Crystal & Symmetry & Theory & Enthalpy of formation [eV atom⁻¹] \\
\hline
Os$_2$RuO$_6$ & Pbcn, orthorhombic & ML-DFT (r2SCAN) & -1.1 \\
Ru$_3$SmBa$_4$O$_{12}$ & P2$_1$2$_1$2$_1$, orthorhombic & ML-hybrid DFT (HSE06) & -2.2 \\
KCr$_6$Sb$_{12}$Pt$_3$Au$_4$ & P2$_1$/m, monoclinic & ML-r2SCAN+rVV10 & -0.3 \\
Au$_5$Ir$_6$Al$_3$Hf$_4$ & Pna2$_1$, orthorhombic & ML-DFT (r2SCAN) & -0.8 \\
La2MnIrN4 & Pnma & ML-DFT-PBEsol & -0.9 \\
Pt$_5$AsSe$_3$ & Pc, monoclinic & ML-DFT (r2SCAN) & -0.4 \\
CrAm$_6$O$_{12}$ & R$\bar{3}$, rhombohedral & ML-DFT (r2SCAN) & -3.0 \\
MnGa2F6 & Pnma & ML-DFT (r2SCAN) & -2.7 \\